Estimated by a model fitted to DFT

We ran estimated r2SCAN+rVV10 on a Cmcm NiB (010)/Fd-3m HfMo2 (111) stack and found that its work of separation is 4.21 J/m².

When a P2_13 PdGa (100)/P4_12_12 Ti5Si4 (001) stack is calculated with estimated r2SCAN+rVV10, the work of separation is 3.09 J/m².

When P6/mmm LaZn5(0001) on R-3c LaAlO3(10-11) is calculated with estimated r2SCAN+rVV10 (remark: this method failed a lab check: work of separation), the work of separation is 1.29 J/m².

We ran estimated r2SCAN+rVV10 on I4/mmm TaNi2(001) on Pnma Pt2Ge3(100) and found that its work of separation is 3.63 J/m².

When a Pm-3m VIr3 (111)/R-3m CaCN2 (01-12) stack is calculated with estimated r2SCAN+rVV10 (remark: this method failed a lab check: work of separation), the work of separation is 1 J/m².

When a P4/mmm NbRu (101)/P-6m2 LiPd (10-10) stack is calculated with estimated r2SCAN+rVV10, the work of separation is 3.79 J/m².

We ran estimated r2SCAN+rVV10 on the Zn (0001)–Co-terminated CoSi (111) (FeSi type) interface (remark: this method has passed no lab check, and failed one on pairs that react) and found that its work of separation is 2.05 J/m².

When Cmcm ScGe(001) on Fm-3m Ni(110) is calculated with estimated r2SCAN+rVV10, the work of separation is 3.32 J/m².